Estimates for ideal, clean interfaces

compound & method & remark & interfacial work of separation [J m-2] \\
\hline
P6/mmm YCu5 (0001) on a Pm-3m BaSnO3 (100) substrate & estimated r2SCAN+rVV10 & this method failed a lab check: work of separation & 3 \\
P63/mmc Er(10-10) on Pm-3m YZn(111) & estimated r2SCAN+rVV10 & - & 2.5 \\
I4/mmm In (110) on a Fd-3m C (100) substrate & estimated r2SCAN+rVV10 & this method failed a lab check: work of separation & 3.3 \\
Pbam Ru5Si3 (010) on a P6_3/mmc AuSn (10-11) substrate & estimated r2SCAN+rVV10 & - & 2.7 \\
P-3m1 MgO2H2 (0001) on a Pnma SrCaSn (100) substrate & estimated r2SCAN+rVV10 & - & 0.9 \\
Ama2 Sr2SnS4 (100) on a P2/c InNbO4 (110) substrate & estimated r2SCAN+rVV10 & - & 1 \\
I4/mmm MoSi2 (101) on a Pm-3m CoAl (110) substrate & estimated r2SCAN+rVV10 & - & 3.7 \\
P4_2/mnm TiO2 (101) on a Fm-3m Rb2S (111) substrate & estimated r2SCAN+rVV10 & - & 0.4 \\